{"compound": "ordered BaTa0.5Nb1.5O6", "space_group": "No. 148", "system": "(11-23) surface", "method": "ML-r²SCAN", "ionization potential [eV]": 6.88}
{"compound": "melt-quenched amorphous Hf0.39Zr0.3Si0.2Al0.11O0.45N", "method": "ML-r²SCAN with HSE06's shift", "remark": "a learned potential made the glass; this method failed a lab check", "estimated Tauc band gap [eV]": 3.17}
{"compound": "nickel fluoride", "space_group": "No. 225", "system": "H_i", "method": "ML-HSE06", "remark": "further charges may be stable", "E(+/0) - E_VBM [eV]": 4.02}
{"compound": "monolayer WSSe (Se side down) on Co(10-10)", "method": "ML-r²SCAN+rVV10", "work of separation without relaxation [J m⁻²]": 0.93}
{"compound": "Ca4Mg3Cu", "space_group": "P4/mmm", "system": "(113) surface", "method": "ML-r²SCAN", "surface formation energy [J m⁻²]": 0.67}
{"compound": "Mo3Ru/a-Al2O3, with 4.5 interfacial O atoms per nm²", "method": "ML-r²SCAN", "remark": "a learned potential made the glass; this method failed a lab check", "effective work function of the metal on the dielectric [eV]": 4.62}
{"compound": "monolayer SnO on PdBi2", "method": "ML-r²SCAN+rVV10", "work of separation without relaxation [J m⁻²]": 0.25}
{"compound": "LaCu2Si", "space_group": "P63/mmc", "method": "ML-HSE06", "estimated energy band gap [eV]": 0.00}
{"compound": "melt-quenched amorphous SiO2-TiO2-B2O3 (molar ratio 84.1:13.3:2.6)", "method": "ML-r²SCAN+rVV10", "remark": "a learned potential made the glass", "density [g/cm³]": 2.31}
{"compound": "AlSnBiS4", "space_group": "No. 4", "system": "(001) surface, from the bulk band edges", "method": "ML-HSE06", "ionization potential [eV]": 5.63}
{"compound": "Pnnm CaCl2(110) on Cccm SrGa2Te4(010)", "method": "ML-r²SCAN+rVV10", "remark": "this method failed a lab check", "work of separation per unit area [J m⁻²]": 0.35}
{"compound": "Cr2Mn2Te2SO13", "space_group": "No. 163", "method": "ML-HSE06", "estimated energy band gap [eV]": 3.63}
{"compound": "1L BiOCl in contact with Pt(111)", "method": "ML-r²SCAN+rVV10 with HSE06 band edges", "remark": "this method failed a lab check", "n-type SBH [eV]": 0.49}
{"compound": "Be2Mg4Sr3N6", "space_group": "No. 12", "system": "temp. 300 K", "method": "ML-r²SCAN", "lattice thermal conductivity κ_pure of isotopically pure material [W/mK]": 5.4}
{"compound": "monoclinic Al2Ge2O7(100)/tetragonal ScVO4(101)", "method": "ML-r²SCAN+rVV10 with HSE06 band edges", "ΔEv (Al2Ge2O7 relative to ScVO4) [eV]": -0.24}
{"compound": "hexagonal TiSe(10-10) on top of cubic InP(110)", "method": "ML-r²SCAN+rVV10", "remark": "this method failed a lab check", "work of separation per unit area [J m⁻²]": 0.77}
{"compound": "melt-quenched amorphous Sc2O3-TeO2-SrO-La2O3 (molar ratio 32:42.2:21.8:4.1)", "method": "ML-r²SCAN", "remark": "a learned potential made the glass", "per-atom formation energy [eV atom⁻¹]": -2.73}
{"compound": "Cr2InHO3", "space_group": "P4/nmm", "method": "ML-HSE06", "estimated energy band gap [eV]": 0.87}
{"compound": "melt-quenched amorphous HfO2-Al2O3-ZrO2 (molar ratio 84.5:7:8.6)", "method": "ML-r²SCAN", "remark": "a learned potential made the glass", "static relative permittivity εr": 18.4}
{"compound": "In9Mg12Hf6YN27", "space_group": "No. 189", "method": "ML-r²SCAN", "estimated energy band gap [eV]": 0.00}
{"compound": "largely disordered BeHf on amorphous ZrO2 with 7 O/nm² between them", "method": "ML-r²SCAN", "remark": "a learned potential made the glass", "ideal work of separation with unrelaxed surfaces [J m⁻²]": 3.66}
{"compound": "Pb2PoTe", "space_group": "I41/amd", "method": "ML-r²SCAN", "high-frequency dielectric constant ε∞ (r2SCAN)": 26.8}
{"compound": "crystalline Cu3Ni/a-Al2O3, with 7 interfacial O atoms per nm²", "method": "ML-r²SCAN", "remark": "a learned potential made the glass", "ideal work of separation with unrelaxed surfaces [J m⁻²]": 2.17}
{"compound": "C32H20N4", "space_group": "P-1", "system": "neutral N vacancy, N-rich", "method": "ML-r²SCAN", "E_f [eV]": 2.34}